Estimates, from a fitted model

Cd0.12Hg3.88ZnGa2Te8 is associated with an ML-estimated band gap of 1.1 electron volts.

Na4Sr3Ge2N6 is associated with an ML-estimated volume per atom of 15.7 Å³/atom.

hexagonal indium gallium nitride (In0.92Ga0.08N) (space group P6_3mc) is associated with an ML-estimated band gap of 1.1 electron volts.

Ca5Ir4 intermetallic is associated with an ML-estimated C44 of 30.5 GPa.